These calculated values have been blurred a little, so none is exact.

When substitutional In on Si site 1, coordinated by 3 Ti and 3 Si, on the film side of the interface between Si and amorphous Ti0.50Si0.50 (wide sample 5) is treated with approximate HSE06 (VASP, unrelaxed), the ΦBn shift is about -0.01 eV.
Checked the approximate r²SCAN with HSE06 band edges ΦBp for the interface between crystalline HfN and amorphous HfO2 (remark: a learned potential made the glass; doubtful) and got 3.17 eV.
The approximate HSE06 data give the binding energy Eb (neutral pair from neutral constituents, isolated defects minus complex) for the (C_{Ga}–O_{N}) defect complex in wurtzite GaN as about 1.23 eV.
For Pd alloyed with I (T = 600 K), the ΔG_seg at grain boundaries expected from approximate r2SCAN is -0.9 eV.
Turning to interstitial lithium at the interface of germanium grown on (110)-oriented silicon (1.59×10¹⁴ per cm²), the approximate HSE06 impurity energy at the interface relative to the Si interior amounts to about 0.01 eV.
The Em (3D, upper bound) for Cl migration by the vacancy mechanism in GeO2 (P3121, α-quartz, on O's site, paired with a vacancy of O, charge +3) (remark: The guest and the vacancy have formal charges of one sign, so they may repel, and be kept together only by the definition), according to approximate r2SCAN, is about 2.77 eV.
The ΔEv (GaAs relative to In0.5625Al0.1875Ga0.25P) for GaAs/In0.5625Al0.1875Ga0.25P on GaAs(001), according to approximate HSE06 + SOC, is about 0.56 eV.
The binding energy Eb (N_{O}× + N_{O}× -> (N_{O}–N_{O})×, isolated defects minus complex) obtained with approximate r2SCAN for N on O's site next to N on O's site in Si2N2O (Cmc21) is 0.2 eV.
For reference, the approximate r2SCAN Em (3D, upper bound) for migration of the In interstitial in rutile SnO2 (q = +3) is about 1.50 eV.
Result for the Pt2Si–ZnO(0001) interface (remark: this method failed its lab check), approximate r²SCAN with HSE06 band edges level, ΦBp: about 3.2 eV.
The approximate r²SCAN+rVV10 value of the interface separation energy for zinc-blende BN(100) grown on KNiF3(100) is 2.22 J/m2.
For the PbSn0.75Ti0.25O3/Sr0.5Pb0.5Hf0.25Ti0.75O3 heterojunction, (001) orientation, at the in-plane lattice constant of PbSn0.75Ti0.25O3 (remark: this method failed a lab check: barrier for electrons), approximate dielectric-dependent hybrid + SOC gives the ΔEc (Sr0.5Pb0.5Hf0.25Ti0.75O3 relative to PbSn0.75Ti0.25O3) as -0.49 eV.
The short answer is that the approximate r²SCAN+rVV10 with HSE06 band edges ΔEv (NaF relative to ScAuSn) for the NaF(100)/ScAuSn(100) interface is about -7.45 eV.
Result for O on As's site next to O on As's site in zinc-blende AlAs (F-43m), approximate HSE06 level, metastable (2+/+) thermodynamic transition level below the conduction band edge: about 1.3 eV.
Using approximate r2SCAN, we find that the impurity energy at the interface relative to the Si interior for the Si0.5Ge0.5/Si(001) heterostructure with an interfacial Ge or Si atom replaced by In (1.69×10¹⁴ per cm²) (remark: the alloy is an ordered stand-in) is -0.31 eV.
The approximate PBE0 prediction for the (+/0) thermodynamic transition level above the valence band edge of the (Y_{Al}–v_{O}) defect complex in α-Al2O3 (R-3c) is about 4.4 eV.
In the approximate r²SCAN+rVV10 with HSE06 band edges description of the AlInP2(100) [zincblende (110)]/hexagonal ZnS(10-10) [4H polytype] interface, the ΔEc (AlInP2 relative to ZnS) is about -0.8 eV.
This section concerns C on N's site next to interstitial O in β-Si3N4 (P63/m) (remark: the host may rearrange around C_N–O_i(-3)), whose (-/3-) thermodynamic transition level above the valence band edge in approximate HSE06 is 4.54 eV.
